Surrogate-model predictions

TiAl(101) on B-ended HfB2(0001) (aluminium diboride structure); surrogate r2SCAN+rVV10 (remark: this method has passed no lab check, and failed one on pairs that react); ideal work of separation (W_sep) 5.35 J/m2